Machine-learning estimates

ML-r2SCAN+rVV10 with HSE06 band edges run on InSiS3 (C2/m), F on S's site (remark: further charges may be stable) finished: (+/0) thermodynamic transition level above the valence band edge = 1.75 eV
ML-DFT-r2SCAN run on Zn on H-terminated diamond(110) finished: interfacial energy = -0.35 J/m^2
ML-DFT-r2SCAN run on Au5MgSn (P4/mmm) finished: predicted E_gap = 0.00 eV
ML-r2SCAN+rVV10 with HSE06 band edges run on rhombohedral Sb2Te3(0001) covered by cubic YPd3(110) (remark: this method failed a lab check) finished: n-SBH = -0.02 eV
ML-RPBE run on Pd6In2Cd3Ti4Mg6 (#127), (001) surface plane finished: N adsorption energy (RPBE) = 0.45 eV
an ML model of a dielectric-dependent hybrid+SOC run on Ca0.5Pb0.5ZrO3/NaTa0.25Sb0.75O3 on KTa0.5Nb0.5O3(001) (remark: this method failed a lab check) finished: CBO (second layer − the first layer) = -2.24 eV
ML-DFT-r2SCAN run on bcc molybdenum, single gallium impurity atom finished: solution energy relative to the elemental solute = -0.22 eV
an ML model of a dielectric-dependent hybrid+SOC run on K0.5Na0.5Ta0.75Nb0.25O3/La0.5Y0.5ScO3 on KTaO3(001) (remark: this method failed a lab check) finished: VBO (first layer − the second layer) = -0.01 eV